Estimated by a model fitted to DFT

Crystal, Functional, Remark, Work of separation [J/m²]
P6/mmm CoSn (0001) deposited on R-3m Bi (0001), ML-r²SCAN+rVV10, -, 1.39
LaAlO3 (10−10) covered by Sc (0001), ML-r²SCAN+rVV10, this method failed a lab check: a work of adhesion's change between two substrates, 2.59
Pnma SrHfO3 (001) deposited on R-3 CaSnO3 (10-14), ML-r²SCAN+rVV10, -, 2.11
Pm-3m VRh3(100) on I41md NbAs(001), ML-r²SCAN+rVV10, -, 4.81
I41/amd YSi2 (103) deposited on P63/mmc Be (0001), ML-r²SCAN+rVV10, -, 1.72
P63/mmc Mg (0001) deposited on Pnma PdSi (011), ML-r²SCAN+rVV10, -, 1.9
P63mc CdBr2 (0001) deposited on Fd-3m Ge (111), ML-r²SCAN+rVV10, -, 0.35
P4/mcc NbTe4 (111) deposited on R-3 La4Ti3O12 (0001), ML-r²SCAN+rVV10, this method failed a lab check: work of separation, 0.41
Fddd TiGe2 (111) deposited on Fm-3m Co (100), ML-r²SCAN+rVV10, -, 3.48
P-3m1 Ta2C (10-10) deposited on Fm-3m Li2Se (110), ML-r²SCAN+rVV10, this method failed a lab check: work of separation, 1.44
Cmcm CrB(010) on Fm-3m Li2S(111), ML-r²SCAN+rVV10, this method failed a lab check: work of separation, 1.01
I4/mcm Cr5B3 (101) deposited on Pm-3m KMgF3 (100), ML-r²SCAN+rVV10, this method failed a lab check: work of separation, 0.9